Formula	Space group	System	Method	Remark	Result
Al₀.₉₃₇₅Ga₀.₀₆₂₅As₀.₈₁₂₅P₀.₁₈₇₅–In₀.₂₅Ga₀.₇₅As heterointerface (substrate: Si₀.₈₇₅Ge₀.₁₂₅(001))	-	-	ML-HSE06 with spin–orbit coupling	this method failed a lab check	conduction band offset (In₀.₂₅Ga₀.₇₅As relative to Al₀.₉₃₇₅Ga₀.₀₆₂₅As₀.₈₁₂₅P₀.₁₈₇₅) 0.0 eV
P in Al at 500 K	-	-	ML-DFT-r2SCAN	-	ΔG_seg at grain boundaries -0.6 eV
triclinic CaAlCo₃Si₂O₁₁	P1	temperature: 300	ML-DFT-r2SCAN	-	isotope-pure κ_ph at T = 300 K, averaged over directions (BTE, r2SCAN) 7 W/mK
triclinic SrCa₆Nd₂Sb₃O₁₈	P1	-	ML-DFT-HSE06	-	formation energy -2.6 eV atom⁻¹
monoclinic Bi₈Te(203̄) surface	C2/m	-	ML-r2SCAN+rVV10	-	electron work function 4.1 eV
cubic ZnGa₂S₄	Fd3̄m	-	ML-DFT-r2SCAN	-	B_0 91 GPa
monoclinic Tl₂LaYS₄	P2/m	-	ML-DFT-HSE06	-	estimated VBM–CBM gap 2.2 eV
rhombohedral SrNiPtIr	R3m	-	ML-DFT-r2SCAN	-	B_0 115 GPa